These calculated values have been blurred a little, so none is exact

polar orthorhombic HfO2, Al_Hf substitution next to a magnesium atom occupying a hafnium site by approximate HSE06 (remark: the host may rearrange around Al_Hf–Mg_Hf(-1); the host may rearrange around Mg_Hf(0)) => binding energy of the -1 complex 1.59 eV